hexagonal In₂NiTi₆ (space group P-62m) | ML-r²SCAN | ρ × λ (best axis): 18.8 ×10⁻¹⁶ Ω m²
orthorhombic ZnMgSi (space group Pnma) | ML-r²SCAN | ρ × λ (best axis): 24.2 ×10⁻¹⁶ Ω m²
rhombohedral Ti₂NaSe₂S (space group R3m) | ML-r²SCAN | ρ × λ (best axis): 43.1 ×10⁻¹⁶ Ω m²
Y3Au2In9 (space group Immm) | ML-r²SCAN | ρ × λ (best axis): 20.1 ×10⁻¹⁶ Ω m²
tetragonal Pt₁₄Bi₃GaCa₂ (space group I4/mmm) | ML-r²SCAN | ρ × λ (best axis): 17.0 ×10⁻¹⁶ Ω m²
orthorhombic Ir₂Ti (space group Cmmm) | ML-r²SCAN | ρ × λ (best axis): 8.1 ×10⁻¹⁶ Ω m²
V2ReCo (space group P42/mmc) | ML-r²SCAN | ρ × λ (best axis): 12.1 ×10⁻¹⁶ Ω m²
hexagonal Ga₇In₅Zn₇Al₅La₂ (space group P-62m) | ML-r²SCAN | ρ × λ (best axis): 16.1 ×10⁻¹⁶ Ω m²
Sr5Ga10Ag2Pt5Rh3 (space group P-3) | ML-r²SCAN | ρ × λ (best axis): 15.7 ×10⁻¹⁶ Ω m²
monoclinic PdBa₈O₂ (space group C2/m) | ML-r²SCAN+rVV10 | ρ × λ (best axis): 49.7 ×10⁻¹⁶ Ω m²
trigonal Ni₃InZr₆Sb₆As₂ (space group P-3m1) | ML-r²SCAN | ρ × λ (best axis): 23.8 ×10⁻¹⁶ Ω m²
tetragonal V₅AgCa₂ (space group I-42m) | ML-r²SCAN | ρ × λ (best axis): 21.3 ×10⁻¹⁶ Ω m²
hexagonal Al₃Nb₂Zr₂ (space group P6/mmm) | ML-r²SCAN | ρ × λ (best axis): 15.4 ×10⁻¹⁶ Ω m²
trigonal BiHfScS (space group P-3m1) | ML-r²SCAN | ρ × λ (best axis): 30.7 ×10⁻¹⁶ Ω m²
tetragonal Zr₃Se (space group I-4) | ML-r²SCAN | ρ × λ (best axis): 32.2 ×10⁻¹⁶ Ω m²
monoclinic Pd₁₃Sn₃Ni₆InMg (space group Cm) | ML-r²SCAN | ρ × λ (best axis): 16.3 ×10⁻¹⁶ Ω m²